compound  space group  case  functional  remark  result
Ag2CuPS4  I-4  C in an interstitial position (C_i)  an ML model of the study of a defect (r²SCAN, against HSE06's band edges)  further charges may be stable  defect formation energy (DFE) with EF at the center of the band gap, under defect-favoring growth conditions 3.43 eV
amorphous In76Zn19Si5 oxide  -  -  ML-r²SCAN+rVV10  a learned potential made the glass  formation energy E_f -1.82 eV per atom
CsMnSe3Y  Cmcm  -  ML-r²SCAN  -  ε∞ (r2SCAN) 4.98
As2InK2Li  Cmce  Mg-for-In substitution (Mg_In)  ML-HSE06  further charges may be stable  ε(0/-) − Ev 0.09 eV
CaHgPo2(0001)  R-3m  -  ML-r²SCAN+rVV10  -  electron work function 5.22 eV
Ba2Rh2Si(0001)  R-3m  -  ML-r²SCAN  -  energy of hydrogen adsorption with the regularized-restored SCAN (r²SCAN) functional -0.63 eV
glassy As-Pb-Ge-Sb (30 at.% Pb, 27 at.% Ge and 5 at.% Sb, balance As)  -  -  ML-r²SCAN  a learned potential made the glass  DC dielectric constant 27.8
film of titanium aluminide (101) on wolframite-type magnesium tungstate (−111)  -  -  ML-r²SCAN+rVV10 with HSE06 band edges  -  electron barrier height 0.61 eV
AuBa3Ca  Pm-3m  pair of Ba_Au and Au_Ba antisite defects, charge: 0  ML-r²SCAN  -  antisite pair formation energy (nearby sites) 1.89 eV
TaIr3 in contact with β-Ga2O3(100)  -  -  ML-r²SCAN  -  interfacial energy 2.16 J/m²
ClCsO24Se8V4  I4  -  ML-r²SCAN+U and HSE06  -  ε(0) 9.6
Hg0.6875Zn0.1875Cd0.125Te/ZnMgTe (Zn content 25%) heterojunction, coherently strained to (001)-oriented CdTe  -  -  ML-HSE06 with spin–orbit coupling  this method failed a lab check  valence band offset (first layer relative to the second layer) 0.79 eV
CePu3Tl8S10  P2/m  -  ML-HSE06  -  predicted band-gap energy 1.91 eV
SrLu6Co2O14  R3m  -  ML-r²SCAN  -  bulk modulus B0 162 GPa
HgTe2O5  P21/c  -  ML-r²SCAN+rVV10  -  ΔHf -0.95 eV per atom
amorphous Sn92Mg4In4 oxide  -  -  ML-r²SCAN  a learned potential made the glass  DC dielectric constant 14.6